Approximate values from a learned model for known or invented materials (not simulated directly).

Crystal & Symmetry & Method & Result \\
\hline
YCrO3 (yttrium chromium oxide) & R-3c, no. 167 & ML-r2SCAN+U & direction-averaged coefficient of linear thermal expansion (CLTE) at 300 K 7.4 ppm/°C \\
Ba3ZrO5 (barium zirconium oxide) & C2/c, no. 15 & ML-HSE06 & optical dielectric constant 3.78 \\